Machine-learning estimates, not calculations

1. L12 VRh₃(111) on hexagonal SrPd₅(0001): surrogate r²SCAN+rVV10 work per unit area to separate the interface into two free surfaces 4.18 J/m2
2. Ca(111)–B-terminated NbB₂(0001) interface: surrogate r²SCAN+rVV10 (remark: this method has passed no lab check, and failed one on pairs that react) reversible work per unit area to separate the interface into two free surfaces 3.19 J/m2
3. rock-salt PaAs(100) on cubic VN(100): surrogate r²SCAN+rVV10 work per unit area to separate the interface into two free surfaces 1.81 J/m2
4. L12 ThRh₃(100) on cubic NaBr(110): surrogate r²SCAN+rVV10 (remark: this method failed a lab check: work of separation) work per unit area to separate the interface into two free surfaces 0.84 J/m2
5. tetragonal Ti₄O₅(100) on bcc W(110): surrogate r²SCAN+rVV10 work per unit area to separate the interface into two free surfaces 3.53 J/m2
6. hexagonal VB₂(101̄1) on orthorhombic Sr₂Nb₂O₇(010): surrogate r²SCAN+rVV10 (remark: this method failed a lab check: work of separation) work per unit area to separate the interface into two free surfaces 0.66 J/m2
7. half-Heusler YNiSb(110) on cubic Rb₂Te(110): surrogate r²SCAN+rVV10 work per unit area to separate the interface into two free surfaces 0.78 J/m2
8. C49 ZrSi₂(001) on hexagonal Sm(0001): surrogate r²SCAN+rVV10 work per unit area to separate the interface into two free surfaces 2.77 J/m2
9. Pm-3m ScPd3(100) on R-3m Sr2NBr(10-11): surrogate r²SCAN+rVV10 (remark: this method failed a lab check: work of separation) work per unit area to separate the interface into two free surfaces 0.9 J/m2
10. P4/mmm MnPt(001) on Fd-3m ZnCr2O4(100): surrogate r²SCAN+rVV10 (remark: this method failed a lab check: work of separation) work per unit area to separate the interface into two free surfaces 2.75 J/m2
11. P63/mcm Nb5N6(10-12) on Fm-3m Au(110): surrogate r²SCAN+rVV10 work per unit area to separate the interface into two free surfaces 1.89 J/m2
12. tetragonal CuAu(110) on bcc Li(111): surrogate r²SCAN+rVV10 work per unit area to separate the interface into two free surfaces 2.39 J/m2